Estimates, from a fitted model

# ML-estimated highest optical phonon frequency [cm⁻¹]
Rb2ZnS2 = 322
MgTa2Pb3O9 = 832
Hg2CaMoS6 = 465
La3Fe3Si2O13 = 966
TaZn2CuAsO8 = 929
NaFeS2O8 = 1265
P0.74Sb1.26O3 = 1038
VGaTeO7 = 980